At the ML-r²SCAN level, PbCu$_2$O$_3$ (space group Cmme, #67) (temperature: 300) shows an average lattice thermal conductivity κ$_L$ at room temperature without isotope scattering (Boltzmann transport equation, r2SCAN) of 3.7 W/m·K.

According to ML-r²SCAN, NaIn$_5$S$_8$ (space group F-43m, #216) (temperature: 300) has an average lattice thermal conductivity κ$_L$ at room temperature without isotope scattering (Boltzmann transport equation, r2SCAN) of 2.34 W/m·K.

According to ML-r²SCAN, K$_3$TlP$_2$ (space group Ibam, #72) (temperature: 300) has an average lattice thermal conductivity κ$_L$ at room temperature without isotope scattering (Boltzmann transport equation, r2SCAN) of 0.81 W/m·K.

According to ML-r²SCAN+rVV10, Cs$_2$MnSe$_2$ (space group Immm, #71) (temperature: 300) has an average lattice thermal conductivity κ$_L$ at room temperature without isotope scattering (Boltzmann transport equation, r2SCAN) of 0.88 W/m·K.

According to ML-r²SCAN, Y$_3$InS$_6$ (space group R3, #146) (T = 300 K) has a lattice thermal conductivity without isotope scattering of 2.70 W/m·K.

According to ML-r²SCAN, Sr$_4$SiN$_4$ (space group P1, #1) (T = 300 K) has a lattice thermal conductivity without isotope scattering of 2.27 W/m·K.

According to ML-r²SCAN, Al$_{12}$GeO$_{20}$ (space group I23, #197) (T = 300 K) has a lattice thermal conductivity without isotope scattering of 15.1 W/m·K.

At the ML-r²SCAN level, MgGeSeO$_6$ (space group P6$_3$mc, #186) (temperature: 300) shows an average lattice thermal conductivity κ$_L$ at room temperature without isotope scattering (Boltzmann transport equation, r2SCAN) of 16.2 W/m·K.

At the ML-r²SCAN level, Sr3WSe4S2 (space group R-3) (temperature: 300) shows an average lattice thermal conductivity κ$_L$ at room temperature without isotope scattering (Boltzmann transport equation, r2SCAN) of 0.99 W/m·K.

According to ML-r²SCAN, Rb16HgAl4P8 (space group R-3m) (temperature: 300) has an average lattice thermal conductivity κ$_L$ at room temperature without isotope scattering (Boltzmann transport equation, r2SCAN) of 0.35 W/m·K.

At the ML-r²SCAN level, LiTiO(VO4) (space group Pnma) (at 300 K) shows a lattice thermal conductivity without isotope scattering of 2.93 W/m·K.

According to ML-r²SCAN, Na$_2$MnNp$_2$S$_6$ (space group C2/m, #12) (T = 300 K) has a lattice thermal conductivity without isotope scattering of 1.83 W/m·K.